According to ML-r2SCAN+rVV10, ScAgBaSe3 in Pnma has an electron effective mass of 0.93 m0.